Output of a DFT surrogate for known or invented materials (not first-principles results):

K2SrCeS4 [P-1] | ML-r2SCAN+rVV10 shifted to the HSE06 gap | lowest photon energy with direct absorption coefficient α_dir ≥ 10 μm⁻¹ 2.70 eV
InBa2LaIr [P-62m] | ML-r2SCAN | interband contribution to ε_2 at 1.25 eV 20.8
Yb2CuN6 [Amm2] | ML-r2SCAN | ħω_p,min 0.92 eV
Mg2Ga2Te5 [P-3m1], at T = 300 K | ML-r2SCAN+rVV10 | thermal diffusivity α (lattice only) 2.09 mm²/s